Au2PdTe6 in P-31m, No. 162 by ML-r2SCAN → absorption of a small sphere in water (400 to 700 nm) 12 μm²/μm³
Ti2CrIn2AgPt in P4/mmm by ML-r2SCAN → absorption of a small sphere in water (400 to 700 nm) 13 μm²/μm³
BaMnIrGa2 in Immm by ML-r2SCAN → absorption of a small sphere in water (400 to 700 nm) 15 μm²/μm³
Pd7Cu4InZn9 in C2/m, No. 12 by ML-r2SCAN → absorption of a small sphere in water (400 to 700 nm) 27 μm²/μm³
Zn6CoSn2 in P-62m by ML-r2SCAN → absorption of a small sphere in water (400 to 700 nm) 8.1 μm²/μm³
BeCo3Si4 in C2/m, No. 12 by ML-r2SCAN → absorption of a small sphere in water (400 to 700 nm) 15 μm²/μm³
Hf6SrBa in P-6m2, No. 187 by ML-r2SCAN → absorption of a small sphere in water (400 to 700 nm) 15 μm²/μm³
Y3Pd7Ga4 in C2/m by ML-r2SCAN → absorption of a small sphere in water (400 to 700 nm) 19 μm²/μm³
Zn4Sn3PPbO8 in R-3m, No. 166 by ML-r2SCAN+rVV10 → absorption of a small sphere in water (400 to 700 nm) 7.9 μm²/μm³
RhAg2Al5ZrSr4 in Pm, No. 6 by ML-r2SCAN → absorption of a small sphere in water (400 to 700 nm) 21 μm²/μm³
Ag3Zr2Mg7 in Fmmm, No. 69 by ML-r2SCAN → absorption of a small sphere in water (400 to 700 nm) 17 μm²/μm³
Zn2NbIr in Ama2 by ML-r2SCAN → absorption of a small sphere in water (400 to 700 nm) 11 μm²/μm³